Machine-learning estimates, not calculations

Formula; Functional; Remark; Work of separation W_sep [J m-2]
β-MoTe2(001) on a PtSn(10-10) substrate; ML-estimated r2SCAN+rVV10; -; 0.56
P63/mmc LiO(10-12) on Pm-3m BaSnO3(100); ML-estimated r2SCAN+rVV10; -; 1.58
Cmcm ScGe(111) on Pnma ZrGe(110); ML-estimated r2SCAN+rVV10; -; 1.98
cubic C(100) on a cubic GeTe(110) substrate; ML-estimated r2SCAN+rVV10; -; 2.35
Mg(0001)/CaF2(110) interface; ML-estimated r2SCAN+rVV10; this method failed a lab check: a work of adhesion's change between two substrates; 0.46
Re(0001)/Li-terminated LiAlO2(101) interface; ML-estimated r2SCAN+rVV10; this method failed a lab check: a work of adhesion's change between two substrates; 0.75
PrHg(111) on a Co2MnSi(111) substrate; ML-estimated r2SCAN+rVV10; -; 3.24
Pm-3m AuZn(100) on F-43m BP(100); ML-estimated r2SCAN+rVV10; this method failed a lab check: work of separation; 2.2
P-3m1 Rb2PtC2(10-10) on Cmc21 Ca3Ti2O7(110); ML-estimated r2SCAN+rVV10; -; 0.75
Ga(010) on IrSi(011) (MnP structure); ML-estimated r2SCAN+rVV10; this method has passed no lab check, and failed one on pairs that react; 2.42
Fe2B(211) on a HgIn(01-12) substrate; ML-estimated r2SCAN+rVV10; -; 1.99
TaIrTe4(001) on a fcc Co(111) substrate; ML-estimated r2SCAN+rVV10; -; 1.43
NbB(010) on a K(110) substrate; ML-estimated r2SCAN+rVV10; -; 0.75
Ti5Te4(100) on an YAg(110) substrate; ML-estimated r2SCAN+rVV10; -; 1.1
MgTe(11-20) on a Bi2Se3O10(100) substrate; ML-estimated r2SCAN+rVV10; -; 0.53
P63/mmc V2GaC(10-10) on P4/mmm FeNi(101); ML-estimated r2SCAN+rVV10; -; 2.38